Neural-network predictions for possibly hypothetical materials (not simulated directly):

GeS2 in #164 by ML-r²SCAN and r²SCAN+rVV10 => static dielectric constant 17.2
NbCl5 in P21/c by ML-r²SCAN+rVV10 => CBM effective mass 5.9 m_0
V3Mn3C in Fd-3m, neutral C vacancy, C-rich by ML-r2SCAN => E_f 1.96 eV
ThTeSe in #62, (110) surface plane by ML-r²SCAN+rVV10 => E_surf 0.71 J/m^2